Output of a DFT surrogate for possibly hypothetical materials (not calculations).

With ML-hybrid DFT (HSE06), we obtain for Sr₄GeS₅ (I4, #79) a high-frequency dielectric constant of 4.98.

With ML-DFT (r2SCAN), we obtain for AlGa₃Co₂Se₆S₂ (P3̄m1, #164) a formation enthalpy of -0.70 eV per atom.

With ML-DFT (r2SCAN), we obtain for amorphous Si₀.₆₄Sr₀.₁₉Al₀.₁₇O₁.₂₃₃N₀.₃₂₈ (remark: a learned potential made the glass) an energy of formation per atom of -2.62 eV per atom.

Calculations on ScTa₃₅AsSe₂₈ (I4/m, #87) with ML-r²SCAN, quasi-harmonic to first order yield an αV/3 at 300 K (r2SCAN) of 8.7 ×10⁻⁶ K⁻¹.